Surrogate-model predictions (not simulated directly):

| formula | symmetry | method | estimated Eg^dir (with SOC) [eV] |
|---|---|---|---|
| CoP2F8 | P21/c | ML-r²SCAN | 2.70 |